Estimated by a model fitted to DFT

Formula, Symmetry, System, Theory, Result
alpha-quartz SiO2, P3221, nearest-neighbour pair of one Ga atom in place of a host Si atom and the H_i defect, ML-estimated HSE06, binding energy of the -2 complex -0.81 eV
monoclinic HfO2, -, Si_Hf-Li_i pair, ML-HSE06, binding energy (attraction positive) for Si_Hf(0) + Li_i(+1) → Si_Hf–Li_i(+1) 0.9 eV
4H-SiC, -, "complex of Sc at a Si site and an extra, interstitial Si atom", ML-predicted HSE06, binding energy of the neutral pair 2.9 eV
θ-Al2O3, C2/m, nearest-neighbor pair of Mg replacing an Al atom and As on the O site, surrogate HSE06, fixed-charge binding energy for As_O(+1) + Mg_Al(-1) → As_O–Mg_Al(0) 0.72 eV
"SiGe, ordered as zinc blende (the real alloy is random)", -, C_i defect as a nearest neighbour of a single B atom replacing Si, surrogate HSE06, binding energy of the pair in charge state -1 0.77 eV
monoclinic Ga2O3, -, missing Ga atom next to a N atom at an interstitial site, ML-HSE06, stabilization energy of the pair in v_Ga(+1) + N_i(+1) → v_Ga–N_i(+2) 3.47 eV
HfZrO4, Pc, "Be_Zr-Ta_Hf pair, an ordered alloy", ML-predicted HSE06, binding energy (positive if they attract) (Be_Zr(-2) + Ta_Hf(+1) → Be_Zr–Ta_Hf(-1)) 0.63 eV
bixbyite Sc2O3, -, vacancy of Sc next to interstitial Cl, ML-HSE06, pair binding energy at total charge -2 2.61 eV
diamond, -, Cl at an interstitial site directly beside Ge occupying one C site, ML-predicted HSE06, binding energy (positive if they attract) (Ge_C(0) + Cl_i(0) → Ge_C–Cl_i(0)) 0.13 eV
hafnon (HfSiO4), -, Be atom occupying a Hf site next to a P atom occupying a Si site, ML-predicted HSE06, binding energy (positive if they attract) (Be_Hf(-2) + P_Si(-3) → Be_Hf–P_Si(-5)) -0.93 eV
diamond cubic Si, -, Y-on-Si substitution next to Cl occupying one Si site, estimated HSE06, binding energy (positive if they attract) (Cl_Si(+1) + Y_Si(-1) → Cl_Si–Y_Si(0)) 2.08 eV